Surrogate-model predictions

formula & theory & remark & work of separation [J/m²] \\
\hline
R$\bar{3}$m HgIn(11$\bar{2}$0) on a Pnma NiSi(111) substrate & estimated r2SCAN+rVV10 & - & 2.2 \\
P6/mmm ThNi2(10-10) on Cmc21 SrBi2Ta2O9(100) & estimated r2SCAN+rVV10 & this method failed a lab check: work of separation & 3.22 \\